These calculated values have been blurred a little, so none is exact.

Approximate r2SCAN meta-GGA mean segregation energy ΔE_seg per point defect for the Mo Σ7(123) GB with interstitial S at site 1 and substitutional O at the compressed site (2× supercell): -1.89 eV.
Our approximate r2SCAN (Ansatz, on a learned potential's structure, mesh ang: 32) estimate of the mean segregation energy ΔE_seg per point defect for a Σ17(530) copper grain boundary with sulfur replacing the host atom at the roomy site is -0.55 eV.
Note on W Σ3(112) with substitutional Si at the compressed GB site: mean segregation energy ΔE_seg per point defect with approximate r2SCAN (Ansatz, on a learned potential's structure, mesh ang: 24) is -0.1 eV.
The approximate r2SCAN meta-GGA functional places the mean segregation energy ΔE_seg per point defect for a Σ3(111) grain boundary in Mo with its tight atom taken out at about -3.0 eV.
Entry for a 2-fold supercell of the tungsten Σ3(112) grain boundary containing interstitial carbon at position 1: approximate HSE06 (Ansatz, on a learned potential's structure, coarse mesh) mean segregation energy ΔE_seg per point defect = about -1.84 eV.
